Estimated by a model fitted to DFT

## rock-salt MgO, nearest-neighbour pair of a single Cd atom replacing Mg and a single B atom replacing Mg
ML-estimated HSE06 results
binding energy for B_Mg(+1) + Cd_Mg(0) → B_Mg–Cd_Mg(+1): 0.47 eV

## quartz-type GeO2, Cl on O's site next to Hf on Ge's site
estimated HSE06 results
pair binding energy for a Fermi level at the host's own trapped hole's level: 0.04 eV

## α-GaN, W occupying one Ga site paired with the Ca-on-Ga substitution at nearest-neighbour distance
estimated HSE06 results
binding energy (Fermi level at the conduction band's bottom): 0.4 eV

## wurtzite AlN, Be on Al's site next to Sc on Al's site
surrogate HSE06 results
binding energy for all-neutral constituents: 0.12 eV